Estimates for ideal, clean interfaces

{"formula": "P63/mmc Sr(10-11) on Cmcm CrB(010)", "xc": "ML-predicted r2SCAN+rVV10", "work of separation [J/m²]": 2.14}
{"formula": "magnesium diboride (10-10) on a rhodium monotelluride (10-11) substrate", "xc": "ML-predicted r2SCAN+rVV10", "work of separation [J/m²]": 3.34}
{"formula": "rhodium(III) sulfide (100) on a strontium hydride bromide (001) substrate", "xc": "ML-predicted r2SCAN+rVV10", "work of separation [J/m²]": 0.63}
{"formula": "tantalum digermanide (0001) on a tantalum nitride (10-10) [P-62m] substrate", "xc": "ML-predicted r2SCAN+rVV10", "work of separation [J/m²]": 3.8}
{"formula": "Pd2B(110) on a silver(100) substrate", "xc": "ML-predicted r2SCAN+rVV10", "work of separation [J/m²]": 2.29}
{"formula": "molybdenum(111) on a LaRh2(100) substrate", "xc": "ML-predicted r2SCAN+rVV10", "work of separation [J/m²]": 3.93}
{"formula": "Cu2SiS3(010) on a ferroelectric orthorhombic hafnium oxide (110) substrate", "xc": "ML-predicted r2SCAN+rVV10", "work of separation [J/m²]": 1.8}
{"formula": "Fm-3m SrO(100) on C2/m As2Te3(201)", "xc": "ML-predicted r2SCAN+rVV10", "work of separation [J/m²]": 0.36}